At the ML-DFT-r2SCAN level, a dilute Ca solute in Au shows a heat of solution from its element of -2.1 eV.

According to ML-r²SCAN+rVV10 with HSE06 band edges, Fm-3m TaC(100) on R3c ZnSnO3(11-20) (remark: this method failed a lab check) has an electron barrier of -0.1 eV.

At the ML-DFT-HSE06 level, O4SSr (space group Pnma) shows an electronic permittivity of 2.6.

According to ML-DFT-HSE06, Te on Mg's site in Mg32Te24Se7S (space group Pnn2) (remark: further charges may be stable) has a transition level above valence band (0/-1) of 1.8 eV.

At the ML-BEEF-vdW, on RPBE's structures level, the GaGe3Sc4 (0001) surface (space group R3) shows an adsorption energy of O by BEEF-vdW of -2.2 eV.

According to ML-DFT-r2SCAN, BGa5H5N3PbPt2 (space group P-1) has a shear modulus of 23 GPa.

According to ML-DFT-r2SCAN, Ca2Ir3NiSb4 (space group P-4m2) has an energy of formation of -0.5 eV/atom.

At the ML-HSE06 + SOC level, the interface of In0.5625Al0.125Ga0.3125Sb with InAs0.8125Sb0.1875 (substrate: GaSb(001)) (remark: this method failed a lab check) shows a hole barrier from the first layer into the second of 0.5 eV.

According to ML-DFT-HSE06, O on N's site in Mg2NF (space group I41/amd) (remark: further charges may be stable) has a transition level above valence band (+1/0) of 3.6 eV.

According to ML-r²SCAN+rVV10, ordered BeTe0.25S0.75 (space group P-43m) has a shear modulus of 60 GPa.

At the ML-r²SCAN with HSE06's shift level, amorphous Si78B22 oxynitride with 77% N (remark: a learned potential made the glass; this method failed a lab check) shows a predicted Tauc gap of 4.6 eV.

At the ML-DFT-HSE06 level, K2Sr2La3O9 (space group P1) shows a predicted band gap of 2.5 eV.

According to ML-DFT-r2SCAN, Bi2OSc4 (space group I4/mmm) has a plasma frequency of 2.4 eV.

According to ML-r²SCAN+rVV10, tetragonal Cu2ZnGeS4(110) on top of rhombohedral GeTe(11-20) (remark: this method failed a lab check) has a work of separation of 0.5 J/m².

At the ML-DFT-r2SCAN level, a dilute Sn solute in W shows a heat of solution from its element of 1.8 eV.

At the ML model of a learned potential level, non-crystalline Ir17Te36S47 (at.%) shows a density of 4.5 g/cm³.

At the ML-DFT-HSE06 level, Ac2N4OSn2 (space group C2/c) shows a predicted band gap of 2.2 eV.

At the ML-r²SCAN+rVV10 with HSE06 band edges level, a Ca(001)/Sc2O3(110) (bixbyite structure) stack shows an electron barrier of 1.0 eV.

According to ML-DFT-HSE06, Ba2Nb3SnTe6 (space group P4/mmm) has a predicted band gap of 0.0 eV.

At the ML-r²SCAN0 level, CaO3Si (space group C2/c) shows an electronic permittivity of 2.5.

According to ML-DFT-r2SCAN, Ca2Ge2Ru (space group P4/mbm) has a plasma frequency of 3.0 eV.

At the ML-DFT-HSE06 level, AuCaScTe3 (space group P21/m) shows an electronic permittivity of 10.

At the ML-r²SCAN with HSE06 band edges level, a Si dopant on a P site (Si_P) in ordered MgGeAs0.5P1.5 (space group C2) (growth conditions giving the lowest defect formation energy) (remark: further charges may be stable) shows a formation energy with Fermi level in mid gap of 2.0 eV.

At the ML model of a dielectric-dependent hybrid + SOC level, the interface of β-AlGaO3 with β-Al0.25In0.25Ga1.5O3 (substrate: β-Al0.75Ga1.25O3(001)) (remark: this method failed a lab check) shows an electron barrier from the first layer into the second of -1.0 eV.

At the ML-DFT-r2SCAN level, MgNiRuIn (space group F-43m) shows an energy of formation of -0.1 eV/atom.

At the ML-r²SCAN+rVV10 level, the (100) surface of P4Sb3 (space group I-43d) shows a surface energy of 0.3 J/m2.

At the ML-r²SCAN with HSE06 band edges level, TiOs on Si(110) (remark: this method failed a lab check) shows an electron barrier of 0.4 eV.

According to ML-r²SCAN+rVV10, P21/m Ir4Si5(001) on P63/mmc WSe2(0001) (remark: this method failed a lab check) has a work of separation of 0.6 J/m².

According to ML-r²SCAN+rVV10, amorphous Sn90In6Hf4 oxide (remark: a learned potential made the glass) has a density of 6.7 g/cm³.

According to ML-HSE06 + SOC, the interface of InAs0.875P0.125 with GaAs0.1875Sb0.8125 (substrate: InP(001)) (remark: this method failed a lab check) has a hole barrier from the first layer into the second of -0.6 eV.

According to ML-r²SCAN+rVV10, a Sb(01-12) contact to 1L PdS2 has a unrelaxed work of separation of 0.4 J/m².

According to ML-DFT-r2SCAN, a-Si0.75Ta0.19Ti0.06O2.095 (remark: a learned potential made the glass) has a formation energy of -2.9 eV/atom.